{"compound": "TiGa3/AlGaSb2 (110)", "method": "ML-r2SCAN with HSE06 band edges", "remark": "this method failed a lab check", "n-type SBH [eV]": 0.46}
{"compound": "ScAl3 on AlGaAs2(110)", "method": "ML-r2SCAN with HSE06 band edges", "remark": "this method failed a lab check", "n-type SBH [eV]": 0.74}